Estimates, from a fitted model

For each compound: ML-estimated shear modulus [GPa]; ML-estimated θ_D [K]
rhombohedral Ce0.48Gd0.52 (R-3m, #166) = 17.3 145
Cd2Si = 33.3 273
Fe0.99Ni0.01 = 79 463
Si6Ag4Bi2W6O27 = 45.1 341
ZrMo2C3 = 167 652
K5Al3F14 = 18.5 352
Ba3Si2 = 15.4 181
ZnTiPt2Sb2 = 46.2 253
dimagnesium carbide = 88 795
Zn2CH2O5 = 27.3 401
ZrV = 24.9 213
Sm2CaGa2O7 = 70 481
MoCl6 = 6.8 170
Mo4Gd2Al3Pd0.03C2.97 = 88 399
NbMo2PO8 = 63 475
cubic Ir0.8775Ru2.0475Ba0.081Mg0.069Al1.9Si3O12 (Ia-3d, #230) = 99 600
Mg2Si0.95Ge0.05H2O5 = 44.2 601
NaYbAs4O12 = 36.8 392
Sc2Ta4B3 = 128 442
Tb2Zn3Ag9P7 = 35.7 250
P63/mmc Hf0.96Ce0.04 = 50 230
LaNi4Bi = 39.8 246
CeMg2 = 19.3 244
TiFeB = 149 716